Crystal & Theory & Remark & Result \\
\hline
Al$_{3}$Cu gate on HfSiO$_{4}$ & ML-DFT (r2SCAN) & a learned potential made the glass; this method failed a lab check & effective work function 3.90 eV \\
monolayer WSSe (S side down) on Hf(0001) & ML-r2SCAN+rVV10 & - & unrelaxed work of separation 2.71 J/m² \\